Properties predicted by machine learning (not calculations).

monoclinic TlSrF5 [C2/c, #15], at T = 300 K by ML-r²SCAN => lattice thermal conductivity along [001] 1.49 W/mK
monoclinic MnZrSe3 [C2/m, #12] by ML-r²SCAN+rVV10 and r²SCAN => average LO phonon energy 25.2 meV
La3Mg2Au3In [Amm2] by ML-r²SCAN => magnetic moment per atom 0.001 μB per atom
tetragonal MgRuAl4 [I4/mcm, #140] by ML-r²SCAN => hyperbolic bandwidth 0.000 eV